Machine-learning estimates, not calculations

ML-estimated r2SCAN+rVV10 predicts that Pm-3m CuAu3(100) on P63/mcm Hf5Ge3(0001) has an ideal work of separation of 4 J/m^2.
ML-estimated r2SCAN+rVV10 gives Au (111) on top of TiB (101) (FeB structure) (remark: this method has passed no lab check, and failed one on pairs that react) an ideal work of separation of 2.9 J/m^2.
ML-estimated r2SCAN+rVV10 gives a film of hexagonal Cd (10$\bar{1}$1) on rhombohedral Bi (01$\bar{1}$2) an ideal work of separation of 0.9 J/m^2.
ML-estimated r2SCAN+rVV10 predicts that a film of orthorhombic Sr$_{3}$Sn$_{2}$O$_{7}$ (100) on B3 BeTe (110) has an ideal work of separation of 0.7 J/m^2.
ML-estimated r2SCAN+rVV10 predicts that Fm-3m Al(111) on P63mc MoN(10-10) has an ideal work of separation of 2.5 J/m^2.
ML-estimated r2SCAN+rVV10 predicts that a film of orthorhombic TiSi (110) on TiO$_{2}$ (101) [I4$_{1}$/amd] (remark: this method failed a lab check: work of separation) has an ideal work of separation of 1.2 J/m^2.
ML-estimated r2SCAN+rVV10 predicts that Ni (001) on top of MgB$_{2}$ (10$\bar{1}$1) (aluminium diboride structure) (remark: this method has passed no lab check, and failed one on pairs that react) has an ideal work of separation of 4.2 J/m^2.
ML-estimated r2SCAN+rVV10 predicts that a film of tetragonal TaMoN (001) on rhombohedral Ge$_{4}$As$_{2}$Te$_{7}$ (0001) (remark: this method failed a lab check: work of separation) has an ideal work of separation of 0.9 J/m^2.
ML-estimated r2SCAN+rVV10 gives a film of orthorhombic VB (010) on orthorhombic Rb$_{2}$P$_{3}$ (111) (remark: this method failed a lab check: work of separation) an ideal work of separation of 2.4 J/m^2.
ML-estimated r2SCAN+rVV10 gives Be (0001) on top of LiGaO$_{2}$ (010) (β-NaFeO2 structure) (remark: this method failed a lab check: a work of adhesion's change between two substrates) an ideal work of separation of 1.6 J/m^2.
ML-estimated r2SCAN+rVV10 gives I-42m NiSi3P4(100) on R-3c LaAlO3(01-12) an ideal work of separation of 1.4 J/m^2.
ML-estimated r2SCAN+rVV10 predicts that a film of anti-ThCr2Si2-type Gd$_{2}$BiO$_{2}$ (103) on hexagonal Sc$_{5}$Ge$_{3}$ (10$\bar{1}$1) has an ideal work of separation of 1.8 J/m^2.